Compound & Space group & Case & Method & Remark & Result \\
\hline
Li$_{2}$CuP$_{2}$O$_{7}$ & C2/c & - & ML-r2SCAN & without LO-TO splitting & ω$_{max}$(Γ) 1199 cm-1 \\
single-layer WSi$_{2}$N$_{4}$ on a Ni (100) electrode & - & - & ML-r2SCAN+rVV10 & - & rigid work of separation 0.78 J/m2 \\
LuW7 & Im-3m & W migration by the vacancy mechanism, path: the easiest & ML-r2SCAN on a learned potential's paths & - & migration barrier 2.22 eV \\
CuIr & Cmmm & (100) surface & ML-r2SCAN & - & surface energy γ 2.20 J/m2 \\
Mg$_{2}$Ti$_{3}$Si (01-15) & R-3m & - & ML-r2SCAN & - & surface energy γ 1.58 J/m2 \\
monoclinic LaNbO$_{4}$ (22-1)/tetragonal Li$_{2}$CN$_{2}$ (101) & - & - & ML-r2SCAN+rVV10 with HSE06 band edges & - & ΔE$_{v}$ (LaNbO$_{4}$ relative to Li$_{2}$CN$_{2}$) -1.66 eV \\
trigonal IrGe$_{4}$ (0001)/orthorhombic MgGeN$_{2}$ (010) interface & - & - & ML-r2SCAN+rVV10 with HSE06 band edges & this method failed a lab check & Schottky barrier Φ$_{n}$ 1.76 eV \\
Sc$_{6}$V$_{13}$Pt$_{3}$Si$_{7}$ & R3m & - & ML-r2SCAN & - & predicted E$_{g}$ 0.00 eV \\